Machine-learning estimates for materials that may not exist (not calculations).

[ML-r²SCAN+rVV10] Sb(0001)/orthorhombic perovskite-structured CaTiO3(001) stack (remark: this method failed a lab check): interfacial work of separation = 0.34 J m-2
[ML-r²SCAN+rVV10] Pr2SrSb4 (space group P-4m2): incompressibility = 53 GPa
[ML-r2SCAN] LaPt5 on InGaAs2(110): interfacial energy σ = 0.35 J m-2
[ML-r2SCAN] ZrAu3Co (space group C2/m): plasma energy ħω_p = 2.95 eV
[ML-r²SCAN+rVV10] bilayer of K2MoS4 (remark: this method failed a lab check): work of adhesion = 0.236 J m-2
[ML-r²SCAN+rVV10 with HSE06 band edges] Cu2CdGeTe3S (space group #8), N atom occupying a S lattice site (N_S), in the growth that favours it most (remark: further charges may be stable): defect formation energy at mid-gap = 2.32 eV
[ML-r²SCAN+rVV10] a-Ta-Si-O-N (cation ratio Ta:Si = 71:29, N/(N+O) = 0.6) (remark: a learned potential made the glass): formation energy per atom = -1.88 eV atom⁻¹
[ML-r²SCAN+rVV10] 1L-PtS2/Sc(0001): work of separation without relaxation = 5.45 J m-2
[ML-r2SCAN] Ga4CuPtAu4 (space group #166): heat of formation = -0.22 eV atom⁻¹
[ML-r²SCAN+rVV10 with HSE06 band edges] Sn(100) on YF3(111) (β-YF3 structure): n-type barrier height = 4.22 eV
[ML-r2SCAN] CaSe3O10 (space group #14): clamped-ion dielectric permittivity ε(∞) = 2.85
[ML-G0W0 with spin-orbit coupling] Ag2Ca2SnSeS4 (space group #1): predicted Eg = 2.06 eV
[ML-HSE06] HgZnSe2 (space group #122), (101) surface plane, from the bulk band edges: VBM depth below vacuum = 6.13 eV
[ML-r2SCAN] ErAs on Si(001): interfacial energy σ = 1.26 J m-2
[ML-r2SCAN] Ca4Re2Mo15O32 (space group P-4): clamped-ion dielectric permittivity ε(∞) = 6.79
[ML-r²SCAN with HSE06's shift] a-ZnTePWOx (Zn:Te:P:W = 32:25:22:21) (remark: a learned potential made the glass; this method failed a lab check): predicted optical gap E_opt from Tauc extrapolation = 4.08 eV
[ML-r2SCAN] Cu7Zn4Ga (space group #2): predicted Eg = 0.00 eV
[ML-r2SCAN] Y3MgPt3 (space group #63): heat of formation = -1.14 eV atom⁻¹
[ML-r²SCAN with HSE06 band edges] olivine-type Ca2GeO4, vacant O site (Va_O), in the growth that favours it most (remark: further charges may be stable): defect formation energy at mid-gap = 0.91 eV
[ML-r²SCAN+rVV10 with HSE06 band edges] Rh(111)/zircon-structured YVO4(100) stack: n-type barrier height = 0.66 eV
[ML-r2SCAN] amorphous SiO2/HfO2 gate stack with 50% Na–50% Pr oxide dipole layer (remark: a learned potential made the glass; this method failed a lab check; the HfO2 is largely crystalline): Vt shift = -1.168 V
[ML-r²SCAN+rVV10] BaP6 (space group #61): mh = 1.23 mₑ
[ML-r2SCAN] TiNiAl (space group #63), (112) surface plane: work function Φ = 4.30 eV
[ML-r2SCAN] Ge5Te2S8 (space group #82): heat of formation = -0.29 eV atom⁻¹